Machine-learning estimates, not calculations

Task: estimate the ML-estimated r²SCAN+rVV10 result for cubic rubidium chloride (100) with a tetragonal tungsten trioxide (001) overlayer.
Answer: work of separation 0.2 J/m2